Neural-network predictions for materials that may not exist

[ML-r²SCAN] monoclinic Sc4ZnSe2S in P2/m: modulus of rigidity (G) = 48.6 GPa
[ML-r²SCAN+rVV10] orthorhombic (SF3)(BF4) in Pnma, (101) surface: ionization potential = 9.07 eV
[ML-r²SCAN+rVV10] Ir(001) bonded to Ti-terminated Ti5Si3(0001) (remark: this method failed a lab check): separation work = 5.52 J m-2
[ML-optB86b-vdW] tetragonal MgHf in P4/nmm: formation enthalpy = 0.02 eV/atom
[ML-r²SCAN with HSE06 band edges] YIn/InP(001) interface (remark: this method failed a lab check): barrier height Φ_Bn = 0.02 eV
[ML-r²SCAN] trigonal Ti2Ta6W in P-3m1: plasma frequency = 4.55 eV
[ML-r²SCAN+rVV10] rhombohedral KPrSe2 (10-14) in R-3m (remark: 4f levels left out): ionization potential = 4.93 eV
[ML-r²SCAN] tetragonal Au2B2SeS3 in I-42m: hole effective mass = 0.73 m_0
[ML-r²SCAN] monoclinic Be4ZrN4 in C2/c: formation enthalpy = -1.23 eV/atom
[ML-r²SCAN] Zr4InSb3 in R3: modulus of rigidity (G) = 53 GPa
[ML-r²SCAN] amorphous Al0.5Si0.42Y0.08O1.33N0.253 (remark: a learned potential made the glass): energy of formation = -2.75 eV/atom
[ML-r²SCAN+rVV10] triclinic P4H15C32O3F9 in P-1: hole effective mass = 7.3 m_0
[ML-r²SCAN+rVV10] amorphous Ti47Ta34Nb19 oxide (remark: a learned potential made the glass): formation energy E_f = -3.10 eV/atom
[ML-r²SCAN] Ca3Zn in Immm: plasma frequency = 3.82 eV
[ML-r²SCAN+rVV10] bilayer NbOCl2 (remark: this method failed a lab check): work of adhesion (W_ad) = 0.218 J m-2
[ML-r²SCAN+rVV10] Cs3NdDy3Sb9Te21 in P3m1: electron effective mass m* = 0.32 m_0
[ML-r²SCAN+rVV10] I4/mmm NbPd3(001)/P-421m BaSe3(100) interface (remark: this method failed a lab check): ideal work of separation (W_sep) = 3.08 J m-2
[ML-r²SCAN+rVV10 with HSE06 band edges] monolayer MoTe2 on ZrSiSe (remark: this method failed a lab check): barrier height Φ_Bn = 1.16 eV
[ML-r²SCAN] trigonal AgGe2As3 in P-3m1: bulk elastic modulus = 71 GPa
[ML-r²SCAN] bcc Nb, dilute solid solution of tin: impurity solution energy relative to its pure element = -0.80 eV
[ML-HSE06] triclinic Au3LaO6 in P-1, La vacancy (V_La) (remark: further charges may be stable): (0/-) charge transition level above the VBM = 0.68 eV
[ML-r²SCAN] Dy/AlN(0001) interface: γ_int = 0.08 J m-2
[ML-HSEsol] rhombohedral FrPb26Se26Cl in R3m: formation enthalpy = -0.64 eV/atom
[ML-r²SCAN] amorphous Si72Al21B7 oxide (remark: a learned potential made the glass): ε(0) = 4.27